A fitted model's guesses for known or invented materials (not first-principles results):

## LiMgIrAl (F-43m)
ML-r2SCAN results
resistivity at 300 K: 7.9 μΩ cm

## In0.5625Ga0.4375As0.875Sb0.125/Si0.6875Ge0.1875Sn0.125 on InP(110)
ML-HSE06 + spin-orbit coupling results
remark: this method failed a lab check
electron barrier from the first layer into the second: 0.09 eV

## Ba₂Fe₂N₃Na (C2/c)
ML-r2SCAN and HSE06 results
static dielectric constant: 15.7

## S₂W (R3m), Ta_{W}
ML-DD-RSH-CAM results
remark: further charges may be stable
transition level above valence band (0/-1): 0.08 eV

## SiO₂(100) [I-42d]/cubic MgS(100)
ML-r2SCAN+rVV10 with HSE06 band edges results
valence offset (film less substrate): -2.79 eV

## CuNiSe₂ (Pc), (010) face
ML-LDA results
surface energy: 0.60 J/m²

## crystalline HfTaC2 on amorphous HfO2
ML-r2SCAN results
remark: a learned potential made the glass; this method failed a lab check
effective work function: 3.87 eV

## CSi₃Y₅ (P6₃/mcm)
ML-r2SCAN results
resistivity at 300 K: 213 μΩ cm

## YTi3Ag2 (P6/mmm)
ML-r2SCAN+rVV10 results
formation energy: 0.04 eV per atom

## F₁₂RaSrTc₂ (R-3m)
ML-r2SCAN results
estimated band gap: 2.73 eV

## O-terminated diamond(100) contacted by OsO₂
ML-r2SCAN with HSE06 band edges results
remark: this method failed a lab check
electron barrier: 3.15 eV

## B₂₄Cr₉Ge₂Ni₃₆W₆Zn₃ (P3m1)
ML-r2SCAN results
estimated band gap: 0.00 eV

## La₀.₅Y₀.₅AlO₃/NaSbO₃ interface, coherently strained to (001)-oriented CaZr₀.₇₅Ti₀.₂₅O₃
an ML model of a dielectric-dependent hybrid + spin-orbit coupling results
remark: this method failed a lab check
electron barrier from the first layer into the second: -3.94 eV

## Na3PO4 (Pmn21), interstitial O
ML-r2SCAN with HSE06 band edges results
remark: further charges may be stable
transition level above valence band (+1/0): 0.84 eV

## K2CaThO4 (P2/m)
ML-r2SCAN results
hole mass: 2.52 m_e

## Ga₂P₃Sc (I-4m2), (116) face
ML-r2SCAN results
surface energy: 0.80 J/m²